Predictions of a model fitted to DFT for known or invented materials (not first-principles results)

ML-r²SCAN+rVV10 predicts that tetragonal Ba2CaWO6 (001) with a rhombohedral SbI3 (0001) overlayer (remark: this method failed a lab check) has a work of separation of 0.41 J/m^2.
ML-r²SCAN+rVV10 predicts that rhombohedral BaTiO3 (11-20) with a cubic TaC (100) overlayer (remark: this method failed a lab check) has a work of separation of 1.37 J/m^2.
ML-r²SCAN+rVV10 predicts that SiO2 (001) [P41212] with a TaN (10-10) [P-6m2] overlayer, fit 4 (remark: this method failed a lab check) has a work of separation of 1.75 J/m^2.
ML-r²SCAN+rVV10 gives trigonal Ta2C (0001) with a pyrite CoS2 (100) overlayer (remark: this method failed a lab check) a work of separation of 3.79 J/m^2.
ML-r²SCAN+rVV10 predicts that trigonal SiO2 (01-11) with a tetragonal SrNb4O6 (001) overlayer (remark: this method failed a lab check) has a work of separation of 1.76 J/m^2.
ML-r²SCAN+rVV10 gives Fm-3m KF(100) on Fd-3m ZnAl2O4(100) (remark: this method failed a lab check) a work of separation of 1.08 J/m^2.
ML-r²SCAN+rVV10 predicts that monoclinic PaOBr3 (10-1) with a tetragonal Zr3Te (110) overlayer (remark: this method failed a lab check) has a work of separation of 1.59 J/m^2.
ML-r²SCAN+rVV10 predicts that hexagonal AlN (11-20) with a cubic ZnTe (110) overlayer, fit 3 (remark: this method failed a lab check) has a work of separation of 0.55 J/m^2.
ML-r²SCAN+rVV10 gives cubic NaCl (100) with a rhombohedral Sb2Te2Se (0001) overlayer (remark: this method failed a lab check) a work of separation of 0.21 J/m^2.
ML-r²SCAN+rVV10 gives Im-3m Cr(110) on I-42d CuBS2(101) (remark: this method failed a lab check) a work of separation of 2.46 J/m^2.
ML-r²SCAN+rVV10 predicts that Cmcm Pd3S(110) on Pn-3m SiC2N4(100), fit 2 (remark: this method failed a lab check) has a work of separation of 1.22 J/m^2.
ML-r²SCAN+rVV10 predicts that I4/mmm Ba2ZrS4(001) on R-3 NaBiO3(0001) (remark: this method failed a lab check) has a work of separation of 0.61 J/m^2.
ML-r²SCAN+rVV10 predicts that hexagonal CdS (11-20) with a cubic LiBr (100) overlayer (remark: this method failed a lab check) has a work of separation of 0.34 J/m^2.
ML-r²SCAN+rVV10 gives D019 Ti3Al (0001) with a hexagonal GaN (10-10) overlayer (remark: this method failed a lab check) a work of separation of 3.80 J/m^2.
ML-r²SCAN+rVV10 gives I-4 Ti3Ge(110) on P63mc AlN(10-10) (remark: this method failed a lab check) a work of separation of 2.69 J/m^2.
ML-r²SCAN+rVV10 predicts that Fm-3m Ag(111) on Pm-3m NbIr3(100), fit 3 (remark: this method failed a lab check) has a work of separation of 3.28 J/m^2.
ML-r²SCAN+rVV10 gives tetragonal PrOBr (001) with a defect chalcopyrite ZnIn2Te4 (100) overlayer (remark: this method failed a lab check) a work of separation of 0.14 J/m^2.
ML-r²SCAN+rVV10 gives Pm-3m YPt3(111) on F-43m ScP(100) (remark: this method failed a lab check) a work of separation of 2.52 J/m^2.
ML-r²SCAN+rVV10 gives trigonal HfSe2 (0001) with a cubic KCl (100) overlayer (remark: this method failed a lab check) a work of separation of 0.20 J/m^2.
ML-r²SCAN+rVV10 gives Cmcm CrB(010) on I4/mmm Rb2HgO2(001), fit 2 (remark: this method failed a lab check) a work of separation of 0.99 J/m^2.
ML-r²SCAN+rVV10 predicts that A15 Cr3Si (111) with an orthorhombic BaBr2 (001) overlayer (remark: this method failed a lab check) has a work of separation of 1.12 J/m^2.
ML-r²SCAN+rVV10 predicts that hexagonal Sr (0001) with a cubic TaIr3 (100) overlayer (remark: this method failed a lab check) has a work of separation of 3.07 J/m^2.
ML-r²SCAN+rVV10 predicts that monoclinic BaBiO3 (10-1) with an orthorhombic LaYO3 (100) overlayer (remark: this method failed a lab check) has a work of separation of 1.99 J/m^2.
ML-r²SCAN+rVV10 gives cubic GaN (100) with a hexagonal MoSe2 (0001) overlayer (remark: this method failed a lab check) a work of separation of 0.67 J/m^2.
ML-r²SCAN+rVV10 gives cubic GaN (100) with a monoclinic La2SiO5 (010) overlayer (remark: this method failed a lab check) a work of separation of 2.11 J/m^2.
ML-r²SCAN+rVV10 gives tetragonal CuGaSe2 (101) with a tetragonal LaCuOS (102) overlayer, fit 2 (remark: this method failed a lab check) a work of separation of 0.75 J/m^2.
ML-r²SCAN+rVV10 predicts that trigonal SrZn2P2 (0001) with a hexagonal Y5Ge3 (0001) overlayer (remark: this method failed a lab check) has a work of separation of 1.99 J/m^2.
ML-r²SCAN+rVV10 predicts that trigonal CaMg2Sb2 (0001) with a cubic LaPd3 (110) overlayer, fit 2 (remark: this method failed a lab check) has a work of separation of 2.11 J/m^2.
ML-r²SCAN+rVV10 predicts that orthorhombic Pd2B (010) with a CsCl-type PrMg (100) overlayer (remark: this method failed a lab check) has a work of separation of 3.11 J/m^2.
ML-r²SCAN+rVV10 gives TiSi2 (001) [Fddd] with a NaCl-type PaN (111) overlayer, fit 2 (remark: this method failed a lab check) a work of separation of 3.60 J/m^2.
ML-r²SCAN+rVV10 predicts that rhombohedral MgTiO3 (01-12) with an α-Li2O (111) overlayer (remark: this method failed a lab check) has a work of separation of 1.20 J/m^2.
ML-r²SCAN+rVV10 predicts that cubic SiGe (110) with a tetragonal Nb3B2 (110) overlayer (remark: this method failed a lab check) has a work of separation of 3.78 J/m^2.